ML-r2SCAN+rVV10 gives amorphous Al₀.₆₅Si₀.₂₄Sr₀.₀₆Ge₀.₀₅O₁.₆₁ (remark: a learned potential made the glass) a modulus of elasticity in tension of 112 GPa.
ML-r2SCAN+rVV10 gives amorphous As₀.₄₂Te₀.₃Se₀.₂₈ (remark: a learned potential made the glass) a modulus of elasticity in tension of 17.4 GPa.
ML-r2SCAN+rVV10 gives amorphous Al₀.₈₉Ti₀.₁₁Ox (remark: a learned potential made the glass) a modulus of elasticity in tension of 160 GPa.
ML-r2SCAN+rVV10 gives amorphous sodium-nitrogen (60 at.% Na and 40 at.% N, mass density 2.327 g cm⁻³) (remark: a learned potential made the glass) a modulus of elasticity in tension of 46.5 GPa.
ML-r2SCAN+rVV10 predicts that amorphous Al71Si19Au10 oxide (remark: a learned potential made the glass) has a modulus of elasticity in tension of 126 GPa.
ML-r2SCAN+rVV10 predicts that amorphous Ge17Ag12S51Se20 (remark: a learned potential made the glass) has a modulus of elasticity in tension of 21.2 GPa.
ML-r2SCAN+rVV10 predicts that amorphous Ti57Se24Nb19 oxide (remark: a learned potential made the glass) has a modulus of elasticity in tension of 80 GPa.
ML-r2SCAN+rVV10 gives amorphous In₀.₈₉Mg₀.₁₁Ox (remark: a learned potential made the glass) a modulus of elasticity in tension of 111 GPa.
ML-r2SCAN meta-GGA predicts that amorphous W₀.₈₁B₀.₁₃Fe₀.₀₆ (remark: a learned potential made the glass; the modulus is about 15% above a fully relaxed glass's) has a modulus of elasticity in tension of 237 GPa.
ML-r2SCAN+rVV10 gives amorphous C₀.₈₄B₀.₁₄Hf₀.₀₂ (mass density 2.778 g cm⁻³) (remark: a learned potential made the glass) a modulus of elasticity in tension of 488 GPa.
ML-r2SCAN+rVV10 predicts that amorphous Ta₀.₇₇W₀.₂₃Ox (remark: a learned potential made the glass) has a modulus of elasticity in tension of 72 GPa.
ML-r2SCAN+rVV10 predicts that amorphous Si₀.₄₄Ca₀.₃₃Na₀.₁₂Ba₀.₁₁O₁.₃₈ (remark: a learned potential made the glass) has a modulus of elasticity in tension of 64 GPa.
ML-r2SCAN+rVV10 predicts that amorphous Ga19Ge16S56Te9 (remark: a learned potential made the glass) has a modulus of elasticity in tension of 26.7 GPa.
ML-r2SCAN+rVV10 gives amorphous Te₀.₄₈Ti₀.₃₆Hf₀.₁₆Ox (remark: a learned potential made the glass) a modulus of elasticity in tension of 71 GPa.
ML-r2SCAN+rVV10 predicts that amorphous Ga₀.₆₅In₀.₂₂Zn₀.₁Al₀.₀₃O₁.₄₅ (remark: a learned potential made the glass) has a modulus of elasticity in tension of 112 GPa.
ML-r2SCAN+rVV10 gives amorphous aluminum zirconium hafnium yttrium oxynitride (Al₀.₈₁Zr₀.₁Hf₀.₀₅Y₀.₀₄O₁.₁₀₇N₀.₃₁₂) (remark: a learned potential made the glass) a modulus of elasticity in tension of 165 GPa.
ML-r2SCAN meta-GGA gives amorphous Cu₀.₆₇W₀.₁₈Si₀.₁Ni₀.₀₅ (remark: a learned potential made the glass; the modulus is about 15% above a fully relaxed glass's) a modulus of elasticity in tension of 118 GPa.
ML-r2SCAN+rVV10 gives amorphous P₀.₅₉Sb₀.₂₅As₀.₁₆ (remark: a learned potential made the glass) a modulus of elasticity in tension of 32.7 GPa.
ML-r2SCAN+rVV10 predicts that amorphous magnesium silicon oxynitride (Mg₀.₇₅Si₀.₂₅O₁.₁₅₉N₀.₀₆₁) (remark: a learned potential made the glass) has a modulus of elasticity in tension of 120 GPa.
ML-r2SCAN+rVV10 gives amorphous silicon boron oxynitride (Si₀.₈₈B₀.₁₂O₁.₄₁₁N₀.₃₅₃) (remark: a learned potential made the glass) a modulus of elasticity in tension of 87 GPa.
ML-r2SCAN+rVV10 predicts that amorphous Si57Al43 oxynitride with 28% N (remark: a learned potential made the glass) has a modulus of elasticity in tension of 143 GPa.
ML-r2SCAN+rVV10 predicts that amorphous Al59Sn33In8 oxide (remark: a learned potential made the glass) has a modulus of elasticity in tension of 149 GPa.
ML-r2SCAN meta-GGA predicts that amorphous Fe72B16Si12 (remark: a learned potential made the glass; the modulus is about 15% above a fully relaxed glass's) has a modulus of elasticity in tension of 173 GPa.
ML-r2SCAN+rVV10 gives amorphous Te₀.₄₆S₀.₃₃Ge₀.₂₁ (remark: a learned potential made the glass) a modulus of elasticity in tension of 17.7 GPa.